Estimates for ideal, clean interfaces

formula, functional, remark, result
Ce(001) on top of Mo-terminated SrMoO₃(001), ML-r2SCAN+rVV10, "this method has passed no lab check, and failed one on pairs that react", interface separation energy 2.86 J m⁻²
Im3̄m Na(110)/Fm3̄m LaN(100), ML-r2SCAN+rVV10, this method failed a lab check: work of separation, work of separation per unit area 0.41 J m⁻²
I4/mcm V5Si3(100) on I4/m Ti4O5(001), ML-r2SCAN+rVV10, -, work of separation per unit area 3.21 J m⁻²
P4₂/mnm SnO₂(101)/P3̄1m SrSb₂O₆(101̄1), ML-r2SCAN+rVV10, -, work of separation per unit area 2.01 J m⁻²
TiAl(101) on B-ended Ta2B(001) (CuAl2 structure), ML-r2SCAN+rVV10, "this method has passed no lab check, and failed one on pairs that react", interface separation energy 4.39 J m⁻²
Fm3̄m Cu(111)/I4/mmm Na₄OI₂(001), ML-r2SCAN+rVV10, this method failed a lab check: work of separation, work of separation per unit area 0.44 J m⁻²
P6₃/mcm Y₅Si₃(0001)/R3̄m Sb(0001), ML-r2SCAN+rVV10, -, work of separation per unit area 1.64 J m⁻²
Cmc2₁ Ge₂ON₂(100)/P3₁21 BaZnO₂(0001), ML-r2SCAN+rVV10, -, work of separation per unit area 2.13 J m⁻²